| Crystal | Space group | Case | Theory | VBM depth below vacuum [eV] |
|---|---|---|---|---|
| nickel hafnium oxide (NiHfO₃) | Pbca, orthorhombic | (1 1 0) surface | ML-r²SCAN+U | 6.19 |
| ReCO₄N₃H₆ | P1̄, triclinic | (1 0 0) surface | ML-DFT (r2SCAN) | 6.94 |
| cesium strontium sulfide (Cs₂Sr₂S₃) | R3̄m, rhombohedral | (0001) surface | ML-DFT (r2SCAN) | 2.00 |
| Sr₂CdTeO₆ | R3̄m, rhombohedral | (0001) surface | ML-DFT (r2SCAN) | 4.89 |
| lead barium oxide (Pb₃Ba₂O₈) | R3̄m, rhombohedral | (101̄7) surface | ML-DFT (r2SCAN) | 5.53 |
| zinc nickel oxide (Zn₂Ni₃O₈) | P4₃32, cubic | (3 1 0) surface | ML-r²SCAN+U | 6.38 |
| BaWO4 | P2/c | (010) surface | ML-DFT (r2SCAN) | 6.90 |
| indium thallium tin bromide (In₆TlSn₈Br₂₄) | C2, monoclinic | (1 0 0) surface | ML-DFT (r2SCAN) | 5.64 |
| CdAsO₂F | Cmcm, orthorhombic | (0 4 1) surface | ML-r²SCAN+rVV10 | 6.22 |
| YVO4 | C2/m | (110) surface | ML-r²SCAN+rVV10 | 6.93 |
| Be2PdS3 | P42/mmc | (116) surface | ML-DFT (r2SCAN) | 6.04 |
| rubidium chromium uranium sulfide (Rb₂Cr₂US₆) | C2/m, monoclinic | (0 0 1) surface | ML-r²SCAN+rVV10 | 1.21 |
| Li3Cd4PS8 | P-43m | (110) surface | ML-r²SCAN+rVV10 | 5.67 |
| magnesium gallium bismuth oxide (MgGaBiO₄) | R3̄, rhombohedral | (0001) surface | ML-DFT (r2SCAN) | 4.96 |
| strontium bismuth oxide (SrBiO₃) | P2₁/c, monoclinic | (0 1 0) surface | ML-DFT (r2SCAN) | 5.03 |
| kotoite-type Mg₃(BO₃)₂ | - | (1 0 1) surface | ML-DFT (r2SCAN) | 6.43 |